# Output of a DFT surrogate for materials that may not exist (not calculations)

Q: What does ML-r²SCAN give for TaY/amorphous HfSiO₄ (remark: a learned potential made the glass)?
A: The unrelaxed work of adhesion is 2.76 J/m².

Q: What does ML-r²SCAN give for crystalline Nb₃MoN₄/amorphous HfO₂, with 4.5 interfacial O atoms per nm² (remark: a learned potential made the glass)?
A: The unrelaxed work of adhesion is 4.30 J/m².

Task: estimate the ML-r²SCAN result for crystalline MoAlC2 on amorphous Al2O3 (remark: a learned potential made the glass).
Answer: unrelaxed work of adhesion 2.01 J/m²

Q: What does ML-r²SCAN give for CaIr/amorphous SiO₂ (remark: a learned potential made the glass)?
A: The unrelaxed work of adhesion is 1.94 J/m².

Task: estimate the ML-r²SCAN result for largely disordered OsZr/amorphous Al₂O₃ (remark: a learned potential made the glass).
Answer: unrelaxed work of adhesion 3.91 J/m²

Task: estimate the ML-r²SCAN result for crystalline Mo3TiN4 on amorphous ZrO2 (remark: a learned potential made the glass).
Answer: unrelaxed work of adhesion 2.19 J/m²

Task: estimate the ML-r²SCAN result for NiZr/amorphous ZrO₂ (remark: a learned potential made the glass).
Answer: unrelaxed work of adhesion 3.64 J/m²

Task: estimate the ML-r²SCAN result for Be3Sn on amorphous HfSiO4 (remark: a learned potential made the glass).
Answer: unrelaxed work of adhesion 1.42 J/m²

Q: What does ML-r²SCAN give for crystalline TiNbC₂/amorphous HfO₂ (remark: a learned potential made the glass)?
A: The unrelaxed work of adhesion is 1.56 J/m².

Task: estimate the ML-r²SCAN result for Pd₃Si/amorphous HfO₂ (remark: a learned potential made the glass).
Answer: unrelaxed work of adhesion 1.03 J/m²

Q: What does ML-r²SCAN give for FeNi/amorphous ZrO₂, with 4.5 interfacial O atoms per nm² (remark: a learned potential made the glass)?
A: The unrelaxed work of adhesion is 2.77 J/m².

Q: What does ML-r²SCAN give for Al₃Tl/amorphous HfO₂ (remark: a learned potential made the glass)?
A: The unrelaxed work of adhesion is 1.55 J/m².

Task: estimate the ML-r²SCAN result for crystalline WZrC₂/amorphous HfO₂ (remark: a learned potential made the glass).
Answer: unrelaxed work of adhesion 1.85 J/m²

Task: estimate the ML-r²SCAN result for crystalline Zr₃TaC₄/amorphous ZrO₂ (remark: a learned potential made the glass).
Answer: unrelaxed work of adhesion 1.98 J/m²

Q: What does ML-r²SCAN give for NbTi on amorphous ZrO2 with 4.5 O/nm² between them (remark: a learned potential made the glass)?
A: The unrelaxed work of adhesion is 3.79 J/m².

Q: What does ML-r²SCAN give for crystalline MoTiN₂/amorphous HfO₂ (remark: a learned potential made the glass)?
A: The unrelaxed work of adhesion is 1.99 J/m².

Task: estimate the ML-r²SCAN result for Ba₃Zr/amorphous HfSiO₄ (remark: a learned potential made the glass).
Answer: unrelaxed work of adhesion 2.65 J/m²

Q: What does ML-r²SCAN give for Zn₃Ta/amorphous HfO₂ (remark: a learned potential made the glass)?
A: The unrelaxed work of adhesion is 1.18 J/m².

Task: estimate the ML-r²SCAN result for crystalline AuTc on amorphous HfO2 (remark: a learned potential made the glass).
Answer: unrelaxed work of adhesion 1.38 J/m²

Task: estimate the ML-r²SCAN result for Tc3Ir on amorphous HfSiO4 with 2 O/nm² between them (remark: a learned potential made the glass).
Answer: unrelaxed work of adhesion 1.40 J/m²

Task: estimate the ML-r²SCAN result for Ca₃Zn/amorphous Al₂O₃ (remark: a learned potential made the glass).
Answer: unrelaxed work of adhesion 2.77 J/m²

Task: estimate the ML-r²SCAN result for Al₃Zr/amorphous ZrO₂ (remark: a learned potential made the glass).
Answer: unrelaxed work of adhesion 2.10 J/m²

Task: estimate the ML-r²SCAN result for largely disordered CrHf/amorphous ZrO₂ (remark: a learned potential made the glass).
Answer: unrelaxed work of adhesion 4.62 J/m²

Task: estimate the ML-r²SCAN result for crystalline Sc₃TaC₄/amorphous HfO₂, with 4.5 interfacial O atoms per nm² (remark: a learned potential made the glass).
Answer: unrelaxed work of adhesion 3.78 J/m²